Estimated by a model fitted to DFT

{"formula": "cuprite Cu2O", "case": "magnesium replacing a copper atom paired with a Co_i interstitial", "xc": "ML-HSE06", "remark": "shallow levels aren't counted", "transition level above valence band (+1/0) [eV]": 1.23}
{"formula": "zinc-blende CdTe", "case": "V_Cd vacancy next to an extra, interstitial Ni atom", "xc": "ML-predicted HSE06", "binding energy for E_F pinned at the valence band's top [eV]": 0.65}
{"formula": "silicon", "case": "single Cl interstitial paired with substitutional Au on the Si site at nearest-neighbour distance", "xc": "ML-HSE06", "complex binding energy, Au_Si(0) + Cl_i(+1) → Au_Si–Cl_i(+1) [eV]": 0.85}
{"formula": "2H-WS2", "sg": "P63/mmc", "case": "Ga on W's site next to interstitial Na", "xc": "ML-HSE06", "binding energy (positive if they attract) (Ga_W(-2) + Na_i(+1) → Ga_W–Na_i(-1)) [eV]": 1.01}
{"formula": "alpha-quartz SiO2", "sg": "P3221", "case": "N substituting for O paired with a Be_i interstitial", "xc": "ML-estimated HSE06", "binding energy evaluated at the conduction band's bottom [eV]": 0.55}
{"formula": "β-Ga2O3", "sg": "C2/m", "case": "substitutional Sc on the Ga sublattice beside S substituting for O", "xc": "ML-predicted HSE06", "remark": "shallow levels aren't counted", "transition level below conduction band (+2/0) [eV]": 2.53}
{"formula": "2H-AlN", "case": "In_Al-H_i pair", "xc": "estimated HSE06", "remark": "shallow levels aren't counted", "+1/-1 level below the conduction band minimum [eV]": 2.38}
{"formula": "2H-MoS2", "sg": "P63/mmc", "case": "Cl on S's site next to Y on Mo's site", "xc": "surrogate HSE06", "binding energy of the 0 complex [eV]": 1.01}
{"formula": "crystalline InGaZnO4, with Ga and Zn ordered in rows", "case": "Ba on Ga's site next to a vacancy of Zn", "xc": "surrogate HSE06", "remark": "shallow levels aren't counted", "thermodynamic charge transition level (-2/-3) from the valence band [eV]": 2.13}
{"formula": "c-BAs", "case": "substitutional Ca on the B site next to one C atom in place of a host B atom", "xc": "estimated HSE06", "remark": "shallow levels aren't counted", "thermodynamic +1/0 level above the valence band [eV]": 0.2}
{"formula": "4H-SiC", "case": "O occupying one Si site with the W_Si substitutional defect as its nearest neighbour", "xc": "ML-predicted HSE06", "binding energy of the +1 complex [eV]": 0.9}
{"formula": "C", "sg": "Fd-3m", "case": "interstitial Li next to interstitial Ni", "xc": "ML-HSE06", "remark": "shallow levels aren't counted", "0/-1 transition level relative to the CBM (downward) [eV]": 0.76}